Rough figures, taken from calculations and perturbed at random.

Note on Re migration by the vacancy mechanism in Ir (Fm-3m, fcc, on Ir's site, paired with a vacancy of Ir): top of the highest hop in which the guest moves with approximate r²SCAN is 3.53 eV.
As for diffusion of the N_O-V_O complex in Al₂O₃ (R-3c, No. 167, corundum, 1+ charge state), the top of the highest hop in which the guest moves with approximate HSE comes out at 2.01 eV.
The predicted top of the highest hop in which the guest moves for diffusion of the Zr_Ti-V_Ti complex in TiSi₂ (Fddd, No. 70, C54), using approximate r²SCAN, is about 3.9 eV.
Within the approximate r²SCAN approximation, the top of the highest hop in which the guest moves for diffusion of the Si_Al-V_Al complex in AlN (2- charge state) takes the value about 3.40 eV.
Within approximate r²SCAN, the top of the highest hop in which the guest moves for diffusion of the Zn_Cd-V_Cd complex in CdTe (2- charge state) comes to about 1.25 eV.
Property: top of the highest hop in which the guest moves; system: diffusion of the Cd_Ca-V_Ca complex in CaF₂ (Fm-3m, No. 225, fluorite-type, 2- charge state); approximate r²SCAN value: 1.36 eV.
Approximate HSE puts the top of the highest hop in which the guest moves for diffusion of the Fe_B-V_B complex in BN (F-43m, No. 216, zinc-blende, 3- charge state, unpaired electrons: 1) at 1.4 eV.
